Estimated by a model fitted to DFT

| crystal | space group | system | functional | result |
|---|---|---|---|---|
| diamond-cubic Ge | Fd-3m | Sn atom occupying a Ge site paired with substitutional Zn on the Ge sublattice | ML-estimated HSE06 | binding energy evaluated at mid-gap -0.08 eV |
| C | Fd-3m | B in place of one C atom next to substitutional Br on the C sublattice | ML-predicted HSE06 | binding energy of the neutral pair 5.59 eV |
| wurtzite BeO | P63mc | Lu_Be substitutional defect next to one Lu atom in place of a host Be atom | estimated HSE06 | binding energy (positive if they attract) (Lu_Be(-1) + Lu_Be(0) → Lu_Be–Lu_Be(-1)) 2.2 eV |
| fluorite CaF2 | - | Na at a site normally held by Ca next to substitutional B on the Ca site | ML-predicted HSE06 | binding energy, neutral complex from neutral partners 7.06 eV |
| rock-salt MgO | - | C_i interstitial next to a Cr_i interstitial | ML-predicted HSE06 | fixed-charge binding energy for C_i(0) + Cr_i(+1) → C_i–Cr_i(+1) 1.35 eV |
| wurtzite AlN | - | 1NN complex of Ti on the Al sublattice with Sn occupying one Al site | ML-estimated HSE06 | binding energy for all-neutral constituents 0.66 eV |
| zinc-blende ZnS | - | Ta_Zn substitutional defect directly beside Cl substituting for S | estimated HSE06 | binding energy (positive if they attract) (Cl_S(+1) + Ta_Zn(0) → Cl_S–Ta_Zn(+1)) 0.29 eV |
| wurtzite ZnO | P63mc | magnesium replacing a zinc atom paired with interstitial iron | ML-estimated HSE06 | binding energy (positive if they attract) (between neutral defects) -0.03 eV |